Surrogate-model predictions

Nb(110)/Al(100) interface by ML-r2SCAN+rVV10 → work of separation 4.1 J/m²